Predictions of a model fitted to DFT (not simulated directly)

With ML-r²SCAN with HSE06's shift, we obtain for amorphous P₀.₆₆Nb₀.₂₁La₀.₁₃O₂.₃₇ (remark: a learned potential made the glass; this method failed a lab check) an estimated Tauc gap of 4.51 eV.

Calculations on amorphous Si41Zr30Al29 oxynitride with 37% N with ML-r²SCAN with HSE06's shift (remark: a learned potential made the glass; this method failed a lab check) yield an estimated Tauc gap of 3.89 eV.

Calculations on amorphous BTiOxNy (B:Ti = 94:6, O:N = 78:22) with ML-r²SCAN with HSE06's shift (remark: a learned potential made the glass; this method failed a lab check) yield an estimated Tauc gap of 4.34 eV.

Calculations on amorphous Ta₀.₁₃Sb₀.₂₅Se₀.₆₂ with ML-r²SCAN with HSE06's shift (remark: a learned potential made the glass; this method failed a lab check) yield an estimated Tauc gap of 1.44 eV.

With ML-r²SCAN with HSE06's shift, we obtain for amorphous Si54Al25Hf21 oxynitride with 20% N (remark: a learned potential made the glass; this method failed a lab check) an estimated Tauc gap of 4.87 eV.

Calculations on amorphous Si₀.₇₁P₀.₁₉Al₀.₁O₂.₀₄₅ with ML-r²SCAN with HSE06's shift (remark: a learned potential made the glass; this method failed a lab check) yield an estimated Tauc gap of 7.61 eV.

With ML-r²SCAN with HSE06's shift, we obtain for amorphous Si63Al15Ba13Fe9 oxide (remark: a learned potential made the glass; this method failed a lab check) an estimated Tauc gap of 5.17 eV.

Calculations on amorphous Zn₀.₅₄Ge₀.₃₁Hf₀.₁₅O₁.₄₆ with ML-r²SCAN with HSE06's shift (remark: a learned potential made the glass; this method failed a lab check) yield an estimated Tauc gap of 3.60 eV.

Calculations on amorphous Ge₀.₃₃Si₀.₂₃Hf₀.₂₂Zr₀.₂₂O₂ with ML-r²SCAN with HSE06's shift (remark: a learned potential made the glass; this method failed a lab check) yield an estimated Tauc gap of 5.49 eV.

With ML-r²SCAN with HSE06's shift, we obtain for amorphous Mg₀.₇₉W₀.₂₁O₁.₄₂ (remark: a learned potential made the glass; this method failed a lab check) an estimated Tauc gap of 4.39 eV.

With ML-r²SCAN with HSE06's shift, we obtain for amorphous Ta₀.₆₈Ba₀.₃₂O₂.₀₂ (remark: a learned potential made the glass; this method failed a lab check) an estimated Tauc gap of 5.00 eV.

With ML-r²SCAN with HSE06's shift, we obtain for amorphous Si38Se46S16 (remark: a learned potential made the glass; this method failed a lab check) an estimated Tauc gap of 2.61 eV.

With ML-r²SCAN with HSE06's shift, we obtain for amorphous As₀.₂₂Sb₀.₃₅Se₀.₄₃ (remark: a learned potential made the glass; this method failed a lab check) an estimated Tauc gap of 0.95 eV.

Calculations on amorphous P₀.₄₄Bi₀.₄₂Hf₀.₁₄O₂.₀₁ with ML-r²SCAN with HSE06's shift (remark: a learned potential made the glass; this method failed a lab check) yield an estimated Tauc gap of 4.34 eV.

Calculations on amorphous Bi₀.₅₄B₀.₃₂Sr₀.₁₄O₁.₄₃ with ML-r²SCAN with HSE06's shift (remark: a learned potential made the glass; this method failed a lab check) yield an estimated Tauc gap of 3.51 eV.

With ML-r²SCAN with HSE06's shift, we obtain for amorphous SiAlOxNy (Si:Al = 70:30, O:N = 46:54) (remark: a learned potential made the glass; this method failed a lab check) an estimated Tauc gap of 5.10 eV.